Properties predicted by machine learning for known or invented materials (not simulated directly).

We ran ML-r²SCAN on SrBi2O6 in P-31m and found that its optical dielectric constant calculated with r2SCAN is 4.07.
We ran ML-r²SCAN+rVV10 on La4BiSbN in Cmcm and found that its incompressibility is 63 GPa.
We ran ML-r²SCAN on non-crystalline Al<sub>0.65</sub>Ta<sub>0.18</sub>Si<sub>0.17</sub>O<sub>1.765</sub> (remark: a learned potential made the glass) and found that its estimated E<sub>gap</sub> (incl. tail states) is 3.94 eV.
When Pt<sub>2</sub>NiSc<sub>3</sub> in P6/m, hexagonal is calculated with ML-r²SCAN, the room-temperature resistivity is 27.3 μΩ cm.